Estimates for ideal, clean interfaces

Crystal & Theory & Remark & Work of separation [J/m^2] \\
\hline
hafnium tritelluride (001)/Ta$_{3}$S$_{2}$(010) interface & estimated r2SCAN+rVV10 & - & 0.3 \\
TiAlN$_{2}$(110) [rock salt (100)]/AuSn(10-10) interface & estimated r2SCAN+rVV10 & - & 1 \\
scandium diboride (0001)/zirconium nitride (100) interface & estimated r2SCAN+rVV10 & - & 3.5 \\
lithium zinc phosphide (110)/bismuth silicon oxide (110) interface & estimated r2SCAN+rVV10 & - & 0.8 \\
P42/mnm ZnF2(110) on Fm-3m Cs2SnCl6(100) & estimated r2SCAN+rVV10 & - & 0.2 \\
tin diselenide (0001)/boron arsenide (111)A interface & estimated r2SCAN+rVV10 & - & 1.1 \\
zirconium dihydride (112)/calcium molybdate (112) interface & estimated r2SCAN+rVV10 & this method failed a lab check: work of separation & 1.5 \\
TaRu(110)/molybdenum phosphide (10-11) interface & estimated r2SCAN+rVV10 & - & 4.7 \\